Estimated by a model fitted to DFT

[ML-estimated r2SCAN+rVV10] B2 TbMg(110)/CsCl-type LiTl(110): interface separation energy = 1.4 J/m2
[ML-estimated r2SCAN+rVV10] hexagonal NdGa2(10-12)/orthorhombic CrB(010): interface separation energy = 3.7 J/m2
[ML-estimated r2SCAN+rVV10] fcc Pb(100)/tetragonal BaHI(001) (remark: this method failed a lab check: work of separation): interface separation energy = 0.2 J/m2
[ML-estimated r2SCAN+rVV10] Cmcm ZrSi2(010) on P6/mmm YB2(11-20): interface separation energy = 3.5 J/m2
[ML-estimated r2SCAN+rVV10] orthorhombic Hf3AlN(001)/hexagonal Mg(0001): interface separation energy = 2.3 J/m2
[ML-estimated r2SCAN+rVV10] tetragonal CoPt(101)/monoclinic Nb2Se3(10-1): interface separation energy = 1.3 J/m2
[ML-estimated r2SCAN+rVV10] orthorhombic Ru5Si3(100)/hexagonal GaN(10-10) (remark: this method failed a lab check: work of separation): interface separation energy = 2.7 J/m2
[ML-estimated r2SCAN+rVV10] cubic LuMg(100)/tetragonal CaMoO4(101) (remark: this method failed a lab check: work of separation): interface separation energy = 2.3 J/m2
[ML-estimated r2SCAN+rVV10] CsCl-type LiTl(111)/monoclinic Pt3Si(11-1): interface separation energy = 2.3 J/m2
[ML-estimated r2SCAN+rVV10] orthorhombic ScSi(010)/trigonal MgCl2(0001) (remark: this method failed a lab check: work of separation): interface separation energy = 0.3 J/m2
[ML-estimated r2SCAN+rVV10] tetragonal PaAs2(001)/cubic YH2(110): interface separation energy = 1.4 J/m2
[ML-estimated r2SCAN+rVV10] trigonal Pr2O3(0001)/orthorhombic ScAlN2(010) [wurtzite (10-10)]: interface separation energy = 1.8 J/m2
[ML-estimated r2SCAN+rVV10] rhombohedral GaF3(0001)/trigonal CaCd2Sb2(0001): interface separation energy = 1.2 J/m2
[ML-estimated r2SCAN+rVV10] trigonal Co2AlSi2(0001)/monoclinic Gd3BiO3(20-1) (remark: this method failed a lab check: work of separation): interface separation energy = 2.1 J/m2
[ML-estimated r2SCAN+rVV10] kagome CoSn(0001)/hexagonal BaAg5(0001): interface separation energy = 2.1 J/m2
[ML-estimated r2SCAN+rVV10] rhombohedral Sb(0001)/WC-type MoP(0001): interface separation energy = 2.5 J/m2
[ML-estimated r2SCAN+rVV10] I4/mmm NbPd3(001) on Fm-3m Ag(110): interface separation energy = 3.1 J/m2
[ML-estimated r2SCAN+rVV10] tetragonal Na2HgO2(001)/M'-GdTaO4(001): interface separation energy = 0.6 J/m2
[ML-estimated r2SCAN+rVV10] Im-3m V(100) on P63/mmc Hf(10-11): interface separation energy = 4.1 J/m2
[ML-estimated r2SCAN+rVV10] cubic MgPd(100)/rhombohedral BaNiF6(10-10) (remark: this method failed a lab check: work of separation): interface separation energy = 4.3 J/m2
[ML-estimated r2SCAN+rVV10] antifluorite K2Te(110)/cubic InSb(110): interface separation energy = 0.4 J/m2
[ML-estimated r2SCAN+rVV10] hexagonal LiPd(10-10)/tetragonal Mo2B(211): interface separation energy = 3.7 J/m2
[ML-estimated r2SCAN+rVV10] P4/mmm TiAl(101) on Pnma GdScO3(100) (remark: this method failed a lab check: work of separation): interface separation energy = 1.9 J/m2
[ML-estimated r2SCAN+rVV10] hexagonal WC(11-20)/palmierite-type Ba3V2O8(0001) (remark: this method failed a lab check: work of separation): interface separation energy = 1.5 J/m2
[ML-estimated r2SCAN+rVV10] orthorhombic AuSn4(010)/monoclinic TaAs2(20-1): interface separation energy = 1.2 J/m2
[ML-estimated r2SCAN+rVV10] trigonal Ti3O(0001)/hexagonal BN(0001) (remark: this method failed a lab check: work of separation): interface separation energy = 0.5 J/m2
[ML-estimated r2SCAN+rVV10] L12 CuAu3(110)/monoclinic NiPS3(001) (remark: this method failed a lab check: work of separation): interface separation energy = 0.9 J/m2
[ML-estimated r2SCAN+rVV10] Pm-3m TmAu(111) on Fm-3m BaF2(111) (remark: this method failed a lab check: work of separation): interface separation energy = 0.9 J/m2
[ML-estimated r2SCAN+rVV10] orthorhombic NiSi(111)/orthorhombic Pd2B(010): interface separation energy = 3.2 J/m2
[ML-estimated r2SCAN+rVV10] Cmcm ZrSi2(021) on Fm-3m PaN(100): interface separation energy = 2.1 J/m2
[ML-estimated r2SCAN+rVV10] P2/c Lu2WO6(001) on Fm-3m CaF2(110): interface separation energy = 1.8 J/m2
[ML-estimated r2SCAN+rVV10] fcc Pt(100)/orthorhombic Ag2SeO4(111) (remark: this method failed a lab check: work of separation): interface separation energy = 1.3 J/m2